The following values are all machine-learning estimates of the named functional's results, rather than calculations or measurements. Some random noise has been added.

The work of separation (relaxed separated slabs minus the joined interface, per unit area, with the impurity on its preferred side) obtained with estimated r2SCAN+rVV10 for Rh(111)/LiTaO₃(10-10) with a sheet density of 3.6e14 nitrogen atoms per cm² between film and substrate (remark: this method failed a lab check: a work of adhesion's change between two substrates) is about 1.0 J/m2.
The estimated DFT (r2SCAN) prediction for the segregation energy per atom (most stable interface position minus a position inside the semiconductor) of copper at an interstitial site at the interface of Si(111) with an overlayer of Ti₃Rh₅ (remark: an idealized interface) is -0.9 eV.
The estimated DFT (r2SCAN) interfacial dopant segregation energy for an interstitial lithium atom where Hf meets Si(110) (remark: an idealized interface) is about -0.69 eV.
Q: What is the estimated hybrid DFT (HSE06) binding energy (> 0 is attractive) for neutral pair from neutral constituents for the Fe–Na complex (Fe_i–Na_Ge) in zinc-blende SiGe (alloy with ordered site occupancy)? A: 2.7 eV.
